{"formula": "InSb/In0.3125Al0.6875As0.25Sb0.75 heterojunction, (001) orientation, at the in-plane lattice constant of In0.625Al0.375Sb", "xc": "ML-HSE06 with spin–orbit coupling", "remark": "this method failed a lab check", "VBO (InSb relative to In0.3125Al0.6875As0.25Sb0.75) [eV]": 0.30}
{"formula": "In0.1875Al0.1875Ga0.625N/Ga0.4375Al0.5625N heterojunction, (10−10) orientation, at the in-plane lattice constant of GaN", "xc": "ML-HSE06 with spin–orbit coupling", "remark": "this method failed a lab check", "VBO (In0.1875Al0.1875Ga0.625N relative to Al0.5625Ga0.4375N) [eV]": 0.35}
{"formula": "Hg0.3125Zn0.6875S0.3125Se0.6875/Sn0.0625Ge0.9375 heterojunction, (110) orientation, at the in-plane lattice constant of Si", "xc": "ML-HSE06 with spin–orbit coupling", "remark": "this method failed a lab check", "VBO (Hg0.3125Zn0.6875S0.3125Se0.6875 relative to Ge0.9375Sn0.0625) [eV]": -1.35}
{"formula": "In0.9375Ga0.0625As0.9375Sb0.0625/AlSb heterojunction, (001) orientation, at the in-plane lattice constant of GaSb", "xc": "ML-HSE06 with spin–orbit coupling", "remark": "this method failed a lab check", "VBO (In0.9375Ga0.0625As0.9375Sb0.0625 relative to AlSb) [eV]": -0.12}
{"formula": "In0.125Ga0.875As0.6875Sb0.3125/Al0.6875Ga0.3125As0.9375P0.0625 heterojunction, (001) orientation, at the in-plane lattice constant of GaAs0.75P0.25", "xc": "ML-HSE06 with spin–orbit coupling", "remark": "this method failed a lab check", "VBO (In0.125Ga0.875As0.6875Sb0.3125 relative to Al0.6875Ga0.3125As0.9375P0.0625) [eV]": 0.99}
{"formula": "CdSe/GaSb0.75As0.25 heterojunction, (001) orientation, at the in-plane lattice constant of ZnTe", "xc": "ML-HSE06 with spin–orbit coupling", "remark": "this method failed a lab check", "VBO (CdSe relative to GaAs0.25Sb0.75) [eV]": -1.35}
{"formula": "GaP0.3125As0.6875/In0.375Al0.375Ga0.25As0.5Sb0.5 heterojunction, (001) orientation, at the in-plane lattice constant of AlP0.25Sb0.75", "xc": "ML-HSE06 with spin–orbit coupling", "remark": "this method failed a lab check", "VBO (GaAs0.6875P0.3125 relative to In0.375Al0.375Ga0.25As0.5Sb0.5) [eV]": -0.06}
{"formula": "In0.25Al0.125Ga0.625As/Al0.4375Ga0.5625As0.25Sb0.75 heterojunction, (001) orientation, at the in-plane lattice constant of InP", "xc": "ML-HSE06 with spin–orbit coupling", "remark": "this method failed a lab check", "VBO (In0.25Al0.125Ga0.625As relative to Al0.4375Ga0.5625As0.25Sb0.75) [eV]": -0.45}
{"formula": "In0.0625Al0.5Ga0.4375Sb/GaSb heterojunction, (001) orientation, at the in-plane lattice constant of InAs", "xc": "ML-HSE06 with spin–orbit coupling", "remark": "this method failed a lab check", "VBO (In0.0625Al0.5Ga0.4375Sb relative to GaSb) [eV]": -0.19}
{"formula": "In0.3125Al0.6875As0.3125P0.6875/Ga0.25Al0.75As heterojunction, (001) orientation, at the in-plane lattice constant of GaAs", "xc": "ML-HSE06 with spin–orbit coupling", "remark": "this method failed a lab check", "VBO (In0.3125Al0.6875As0.3125P0.6875 relative to Al0.75Ga0.25As) [eV]": -0.24}
{"formula": "CdS/In0.125Al0.4375Ga0.4375P heterojunction, (001) orientation, at the in-plane lattice constant of Zn0.25Cd0.75Se", "xc": "ML-HSE06 with spin–orbit coupling", "remark": "this method failed a lab check", "VBO (CdS relative to In0.125Al0.4375Ga0.4375P) [eV]": -1.01}
{"formula": "GaAs/Ge0.90625Si0.09375 heterojunction, (001) orientation, at the in-plane lattice constant of GaP", "xc": "ML-HSE06 with spin–orbit coupling", "remark": "this method failed a lab check", "VBO (GaAs relative to Si0.09375Ge0.90625) [eV]": -0.53}
{"formula": "GaAs0.1875Sb0.8125/In0.75Al0.25P on GaAs(001)", "xc": "ML-HSE06 with spin–orbit coupling", "remark": "this method failed a lab check", "VBO (GaAs0.1875Sb0.8125 relative to In0.75Al0.25P) [eV]": 1.46}
{"formula": "AlSb0.625As0.375/Zn0.875Hg0.125Se heterojunction, (001) orientation, at the in-plane lattice constant of In0.9375Al0.0625P", "xc": "ML-HSE06 with spin–orbit coupling", "remark": "this method failed a lab check", "VBO (AlAs0.375Sb0.625 relative to Hg0.125Zn0.875Se) [eV]": 0.92}
{"formula": "Ga0.75Al0.25Sb/AlSb0.75As0.25 heterojunction, (110) orientation, at the in-plane lattice constant of InP", "xc": "ML-HSE06 with spin–orbit coupling", "remark": "this method failed a lab check", "VBO (Al0.25Ga0.75Sb relative to AlAs0.25Sb0.75) [eV]": 0.56}
{"formula": "AlP0.375As0.625/GaP heterojunction, (001) orientation, at the in-plane lattice constant of Ge", "xc": "ML-HSE06 with spin–orbit coupling", "remark": "this method failed a lab check", "VBO (AlAs0.625P0.375 relative to GaP) [eV]": -0.42}
{"formula": "Zn0.75Cd0.25Te/Al0.1875Ga0.8125Sb on Al0.5625Ga0.4375Sb(001)", "xc": "ML-HSE06 with spin–orbit coupling", "remark": "this method failed a lab check", "VBO (Zn0.75Cd0.25Te relative to Al0.1875Ga0.8125Sb) [eV]": -0.63}
{"formula": "Al0.6875Ga0.3125Sb/In0.5625Al0.125Ga0.3125As0.25Sb0.75 on InAs(110)", "xc": "ML-HSE06 with spin–orbit coupling", "remark": "this method failed a lab check", "VBO (Al0.6875Ga0.3125Sb relative to In0.5625Al0.125Ga0.3125As0.25Sb0.75) [eV]": -0.22}
{"formula": "In0.125Ga0.875As0.125Sb0.875/AlSb heterojunction, (001) orientation, at the in-plane lattice constant of InP0.6875Sb0.3125", "xc": "ML-HSE06 with spin–orbit coupling", "remark": "this method failed a lab check", "VBO (In0.125Ga0.875As0.125Sb0.875 relative to AlSb) [eV]": 0.41}
{"formula": "AlP0.9375As0.0625/In0.0625Al0.3125Ga0.625As heterojunction, (001) orientation, at the in-plane lattice constant of GaAs", "xc": "ML-HSE06 with spin–orbit coupling", "remark": "this method failed a lab check", "VBO (AlAs0.0625P0.9375 relative to In0.0625Al0.3125Ga0.625As) [eV]": -0.74}
{"formula": "AlSb0.6875As0.3125/Al0.3125In0.6875P heterojunction, (001) orientation, at the in-plane lattice constant of InAs", "xc": "ML-HSE06 with spin–orbit coupling", "remark": "this method failed a lab check", "VBO (AlAs0.3125Sb0.6875 relative to In0.6875Al0.3125P) [eV]": 0.39}
{"formula": "Ga0.3125In0.6875As/InP0.625As0.375 heterojunction, (001) orientation, at the in-plane lattice constant of In0.3125Ga0.6875Sb", "xc": "ML-HSE06 with spin–orbit coupling", "remark": "this method failed a lab check", "VBO (In0.6875Ga0.3125As relative to InAs0.375P0.625) [eV]": 0.22}
{"formula": "Ge/In0.875Al0.0625Ga0.0625P heterojunction, (001) orientation, at the in-plane lattice constant of GaAs", "xc": "ML-HSE06 with spin–orbit coupling", "remark": "this method failed a lab check", "VBO (Ge relative to In0.875Al0.0625Ga0.0625P) [eV]": 0.88}
{"formula": "In0.75Ga0.25As/In0.875Ga0.125P0.4375Sb0.5625 on Ge(110)", "xc": "ML-HSE06 with spin–orbit coupling", "remark": "this method failed a lab check", "VBO (In0.75Ga0.25As relative to In0.875Ga0.125P0.4375Sb0.5625) [eV]": -0.55}